Predictions of a model fitted to DFT for possibly hypothetical materials

When ScAg on AlGaN2(10-10) is calculated with ML-r2SCAN with HSE06 band edges (remark: this method failed a lab check), the electron injection barrier is 1.42 eV.

We ran ML-r2SCAN with HSE06 band edges on ZnO(0001) contacted by PtSn₂ (remark: this method failed a lab check) and found that its electron injection barrier is -0.24 eV.

We ran ML-r2SCAN with HSE06 band edges on 4H-SiC(0001̄) contacted by YH₂ (remark: this method failed a lab check) and found that its electron injection barrier is 2.28 eV.

We ran ML-r2SCAN with HSE06 band edges on Ge(111) contacted by WP₂ (remark: this method failed a lab check) and found that its electron injection barrier is 0.59 eV.

When AlAs(110) contacted by PtSn₄ is calculated with ML-r2SCAN with HSE06 band edges (remark: this method failed a lab check), the electron injection barrier is 0.98 eV.

We ran ML-r2SCAN with HSE06 band edges on GaAs(100) contacted by WIr₃ (remark: this method failed a lab check) and found that its electron injection barrier is 0.63 eV.

When AlN(101̄0) contacted by MoPt₂Si₃ is calculated with ML-r2SCAN with HSE06 band edges (remark: this method failed a lab check), the electron injection barrier is 2.49 eV.

We ran ML-r2SCAN with HSE06 band edges on Lu5Si3 on Ge(110) (remark: this method failed a lab check) and found that its electron injection barrier is 0.47 eV.

We ran ML-r2SCAN with HSE06 band edges on InAs(110) contacted by ScGa₂ (remark: this method failed a lab check) and found that its electron injection barrier is -0.56 eV.

When Si(110) contacted by YCu₅, with O segregated at the interface is calculated with ML-r2SCAN with HSE06 band edges (remark: this method failed a lab check), the electron injection barrier is 0.42 eV.

We ran ML-r2SCAN with HSE06 band edges on YPb2 on β-Ga2O3(100) (remark: this method failed a lab check) and found that its electron injection barrier is 0.09 eV.

We ran ML-r2SCAN with HSE06 band edges on Si(100) contacted by Sc₅Si₃, with Er segregated at the interface (remark: this method failed a lab check; 4f levels left out) and found that its electron injection barrier is 0.13 eV.